A fitted model's guesses for materials that may not exist

crystal  functional  remark  energy of formation (E_form) [eV/atom]
amorphous Y36Si35Al29 oxynitride with 8% N  ML-DFT (r2SCAN)  a learned potential made the glass  -3.1